Compound  Symmetry  Case  Theory  Remark  Result
Cs2Al2SSe3  #1  (100)-oriented surface  ML-r2SCAN  -  surface energy 0.17 J/m2
orthorhombic AgInS2  -  H(i) center  ML-DD-RSH-CAM  further charges may be stable  transition level above valence band (+1/0) 2.04 eV